Rb2LiAlP2 (Ibam) by ML-r²SCAN+SOC → bandgap (r2SCAN, SOC included) 2.1 eV
C<sub>11</sub>H<sub>16</sub>As<sub>2</sub>O<sub>2</sub>SiW (P-1) by ML-r²SCAN+SOC → bandgap (r2SCAN, SOC included) 2.1 eV
AlYSe<sub>3</sub> (P2<sub>1</sub>) by ML-r²SCAN+SOC → bandgap (r2SCAN, SOC included) 2.1 eV
C<sub>12</sub>H<sub>12</sub>Cl<sub>4</sub>N<sub>2</sub>Pt (P-1) by ML-r²SCAN+SOC → bandgap (r2SCAN, SOC included) 1.6 eV